ML-hybrid DFT (HSE06) predicts that C10H12FNO3 [P21] has a predicted band gap of 4.99 eV.
ML-hybrid DFT (HSE06) gives a nitrogen interstitial (N_i) in GaHf3N5 [C2/m] (remark: further charges may be stable) a transition level above valence band (0/-1) of 1.33 eV.
ML-DFT (r2SCAN) gives lanthanum oxysulfate (La2O2(SO4)) [Ccce] (at 300 K) an isotopically pure lattice thermal conductivity of 3.11 W/(m K).
ML-DFT (r2SCAN) gives a (010) slab of NaInGe2P4 [Pc] a surface energy of 0.57 J/m2.
ML-r2SCAN with HSE06 band edges predicts that a CoGa/SiGe(001) Schottky junction (remark: this method failed a lab check) has an electron barrier of 0.68 eV.
ML-DFT (r2SCAN) predicts that ZnV2O6 [Pbcn] has a hole mass of 3.24 m_e.
ML-r2SCAN+rVV10 predicts that Sr4Mg3Si2P8 [Pca21] has an electron effective mass of 0.64 m_e.
ML-r2SCAN+rVV10 gives Y5AlSb6 [C2/m] a bulk modulus of 64 GPa.
ML-r2SCAN+rVV10 predicts that a Heusler Co2MnSn(111)/bcc W(111) stack (remark: this method failed a lab check) has a work of separation of 6.05 J/m².
ML-HSE06 + SOC gives the In0.4375Al0.375Ga0.1875P/Zn0.375Cd0.25Mg0.375Se0.875Te0.125 heterojunction, pseudomorphic on InP(110) (remark: this method failed a lab check) a hole barrier from the first layer into the second of 0.49 eV.
ML-r2SCAN+rVV10 with HSE06 band edges predicts that Ag(111) on LiF(001) (rock salt structure) has an electron barrier of 6.25 eV.
ML-r2SCAN with hybrid band edges gives amorphous B0.5Zn0.5O1.93In0.21 on GaN (remark: a learned potential made the glass; this method failed a lab check) an electron barrier of 0.66 eV.